Machine-learning estimates

ML-r²SCAN gives Pb1 S8 Ti4(0001) (R3̄m) a surface energy of 0.2 J m-2.
ML-r²SCAN predicts that O32 Ra7 Zn25(100) (Pm3̄m) has a surface energy of 1.0 J m-2.